Provenance: each value below was estimated by a machine-learned model emulating the named method, and none was calculated or measured. Some random noise has been added.

Turning to Sn(100) bonded to TaN(10-11) (ε-TaN structure) with 1.4e15 atoms/cm² of Mn in between (remark: this method has passed no lab check, and failed one on pairs that react), the surrogate r2SCAN+rVV10 relaxed separation energy per unit area amounts to 3.8 J/m².
Here the relaxed work of separation (impurity left on the energetically preferred surface) for the In(101)/Mo-ended SrMoO3(001) (cubic perovskite structure) stack with C at 0.75 monolayer coverage between the layers (remark: this method has passed no lab check, and failed one on pairs that react) is given by surrogate r2SCAN+rVV10 as about 0.8 J/m².
Going by surrogate r2SCAN+rVV10, the impurity-modified work of separation for an interface holding a sheet density of 7.3e14 C atoms per cm² between Ag(111) and α-cristobalite-type SiO2(101) (remark: this method failed a lab check: a work of adhesion's change between two substrates) should be 0.3 J/m².
When the interface between Ag(001) and PtCoO2(01-12) (delafossite structure) containing Ti at an areal density of 11.6 nm^-2 (remark: this method has passed no lab check, and failed one on pairs that react) is treated with surrogate r2SCAN+rVV10, the relaxed interfacial work of separation is 3.0 J/m².
As for the interface between Sn(100) and β-gallia-type Ga2O3(100) containing N at a coverage of 0.92 ML (remark: this method failed a lab check: a work of adhesion's change between two substrates), the impurity-modified work of separation with surrogate r2SCAN+rVV10 comes out at 0.3 J/m2.
Estimated relaxed separation work (lower of the values for leaving the impurity on the film or on the substrate) for Au(001) on NaCl(110) (rock salt structure) with a sheet density of 9.1e14 Mn atoms per cm² between them (remark: not checked against measurements) (surrogate r2SCAN): about 0.60 J/m2.
If surrogate r2SCAN is used for Cu(001) on C-ended tungsten carbide-type WC(0001) with a sheet density of 1.3e15 Si atoms per cm² trapped beneath the film (remark: not checked against measurements), the resulting relaxed work of adhesion is 2.8 J/m2.
Question: For the W(110)/SiO2(0001) (quartz structure) interface after the addition of 4.9 atoms/nm² of P (remark: this method failed a lab check: a work of adhesion's change between two substrates), what is the work of separation (relaxed, with the impurity staying on whichever surface gives the lower energy) in surrogate r2SCAN+rVV10? Answer: 0.5 J/m².
This section concerns the Rh(111)-on-Si-ended La2SiO5(010) (X1 oxyorthosilicate structure) interface carrying S at 6.5 atoms per nm² (remark: this method failed a lab check: a work of adhesion's change between two substrates), whose relaxed film-substrate work of separation in surrogate r2SCAN+rVV10 is 0.5 J/m2.
